{"formula": "orthorhombic Cs2Be3S4", "sg": "Ibam", "xc": "ML-r²SCAN shifted to the HSE06 gap", "onset of direct absorption at 10 per μm [eV]": 5.6}
{"formula": "monoclinic CaSm2RuO6", "sg": "C2", "xc": "ML-r²SCAN shifted to the HSE06 gap", "onset of direct absorption at 10 per μm [eV]": 2.6}
{"formula": "orthorhombic Y3NbO7", "sg": "Cmcm", "xc": "ML-r²SCAN shifted to the HSE06 gap", "onset of direct absorption at 10 per μm [eV]": 5.1}
{"formula": "K9Hg5TlTe5", "sg": "I-4", "xc": "ML-r²SCAN shifted to the HSE06 gap", "onset of direct absorption at 10 per μm [eV]": 2.2}
{"formula": "RbGeIO6", "sg": "P312", "xc": "ML-r²SCAN shifted to the HSE06 gap", "onset of direct absorption at 10 per μm [eV]": 5.6}
{"formula": "FeNi(CN)4", "sg": "Cmcm", "xc": "ML-r²SCAN+rVV10 shifted to the HSE06 gap", "onset of direct absorption at 10 per μm [eV]": 4.3}
{"formula": "orthorhombic LaUO5", "sg": "Immm", "xc": "ML-r²SCAN shifted to the HSE06 gap", "onset of direct absorption at 10 per μm [eV]": 4.5}
{"formula": "NbTl6Te4I3Br10", "sg": "C2/c", "xc": "ML-r²SCAN+rVV10 shifted to the HSE06 gap", "onset of direct absorption at 10 per μm [eV]": 2.2}
{"formula": "FeCrCl5", "sg": "P21/c", "xc": "ML-r²SCAN+U shifted to the HSE06 gap", "onset of direct absorption at 10 per μm [eV]": 4.0}
{"formula": "rhombohedral Al6Ge3B6Se4", "sg": "R-3", "xc": "ML-r²SCAN shifted to the HSE06 gap", "onset of direct absorption at 10 per μm [eV]": 2.9}
{"formula": "SrAl2O4", "sg": "Fdd2", "xc": "ML-r²SCAN+U shifted to the HSE06 gap", "onset of direct absorption at 10 per μm [eV]": 7.3}
{"formula": "hexagonal KZnBe3F9", "sg": "P-6c2", "xc": "ML-r²SCAN shifted to the HSE06 gap", "onset of direct absorption at 10 per μm [eV]": 10.3}
{"formula": "monoclinic OsO(VO4)", "sg": "C2/c", "xc": "ML-r²SCAN shifted to the HSE06 gap", "onset of direct absorption at 10 per μm [eV]": 1.8}
{"formula": "Rb3LiZr3S8", "sg": "R-3m", "xc": "ML-r²SCAN shifted to the HSE06 gap", "onset of direct absorption at 10 per μm [eV]": 2.8}
{"formula": "monoclinic SeF3", "sg": "C2/m", "xc": "ML-r²SCAN+rVV10 shifted to the HSE06 gap", "onset of direct absorption at 10 per μm [eV]": 4.7}
{"formula": "orthorhombic SbPS", "sg": "Pca2_1", "xc": "ML-r²SCAN shifted to the HSE06 gap", "onset of direct absorption at 10 per μm [eV]": 2.2}